Estimates, from a fitted model

# ML-estimated energy gap [eV]; ML-estimated volume per atom [Å³]; ML-estimated modulus of rigidity [GPa]; ML-estimated bulk modulus K [GPa]; ML-estimated formation enthalpy [eV/at.]
Cu2Mo0.85W0.15SeO7 is 2.47 13.3 26 51 -1.28
BiInAlLaSe6 is 1.27 27 20 41.0 -1.05
Ga2Li2GeO6 is 5.19 11.3 50 89 -2.24
TlLaSe2 is 1.88 31 20 35.7 -1.58
PrPSe3 is 1.82 25 21 48.5 -1.19
monoclinic K0.4Rb0.6SbP2S6 (space group P21) is 2.80 25 10 18.7 -0.60
trigonal Pt0.15Sn0.85S2 (space group P-3m1) is 1.70 23 24 36.3 -0.48
In2Cs3Br9 is 3.54 36 6.2 11.8 -1.57
HgY2Se4 is 1.30 28 20 61 -1.58
CsPb2Cl2.6Br2.4 is 4.05 32 8 15.5 -1.40
YV0.25C2N0.75O8 is 3.81 13.5 19 48.6 -1.79
Al2Ba3Rb5F17 is 9.57 17.6 19 38.7 -3.72
HfSm2S5 is 1.53 21 45 89 -2.15
InCs3As2 is 1.11 41 7.0 15.3 -0.57
Y3Ni0.5Hf0.9Ir0.1S7 (space group P63) is 1.34 21 37 74 -2.01
ZnSc2S3.4Se0.6 is 1.92 21 33 81 -1.81
AsZnAg is 0.43 18.6 29 75 -0.13
WPb2S5 is 2.01 24 13 26.9 -0.53
Te3InFe7GaSe7 is 0.79 23 20 40.3 -0.40
In2BSb2P is 0.61 25 34 73 -0.02
Sn0.1Ge0.9Se is 1.08 24 17 33.6 -0.29
ScTl2Si2O6F is 4.24 15.1 34 71 -2.77
RbCs2AsS4 is 3.00 34 6.2 16.0 -1.09
Ca0.92Zn0.08Cl2O8 is 7.86 13.5 15 31.3 -0.71